# Output of a DFT surrogate (not calculations)

[ML-r²SCAN] orthorhombic MnGe5 (Cmmm): B/G ratio = 1.7
[ML-HSE] Rb3Ni2F7 (I4/mmm): refractive index (RI) = 1.51
[ML-r²SCAN] orthorhombic Ag2CoY5 (Pbam): product of bulk resistivity and mean free path (ρ_0λ) along the optimal axis = 21 ×10⁻¹⁶ Ω m²
[ML-r²SCAN] orthorhombic Ga3La2Li2 (Cmcm): imaginary permittivity ε″ at 633 nm = 20
[ML-r²SCAN] tetragonal NiTiPd (P4/nmm): speed of sound (transverse waves) = 2.4 km s⁻¹
[ML-r²SCAN+rVV10 with HSE06 band edges] rhombohedral Bi2Te2S (R3m), native S interstitial (S_i), at the defect's most favorable μ limit (remark: further charges may be stable): formation energy at the VBM for charge state +1 = 1.3 eV
[ML-r²SCAN+rVV10] tellurium(10-10) on V3Sb(111): shortest nearest-neighbour distance across the interface = 2.6 Å
[ML-HSE] cubic gallium phosphide (F-43m), native Ga interstitial (Ga_i) (remark: further charges may be stable): (+1/0) charge transition level below the CBM = 0.0 eV
[ML-r²SCAN] W3Mn20C6 (R-3m): phonon free energy at 200 K = 39 meV/atom
[ML-r²SCAN] orthorhombic RuPd8Co3Cr4 (Cmcm): elastic anisotropy index Aᵁ = 0.8
[ML-r²SCAN] rhombohedral Ag3PtTa2 (R-3m): figure of merit ρ_0λ = 13 ×10⁻¹⁶ Ω m²
[ML-r²SCAN] hexagonal MgCa2N6 (P6/mmm): elastic anisotropy index Aᵁ = 2.3
[ML-r²SCAN+U] CsTlCaO3 (Cmcm): Young's modulus = 70 GPa
[ML-r²SCAN] Ti4VCo5 (P4/mmm): second-order elastic constant C12 = 109 GPa
[ML-r²SCAN+U] tetragonal Ta2HfO6 (P42/mnm): phonon free energy at 600 K = -54 meV/atom
[ML-r²SCAN] Ca3Rh2Sn7 (Cmmm): longitudinal sound velocity v_L = 3.8 km s⁻¹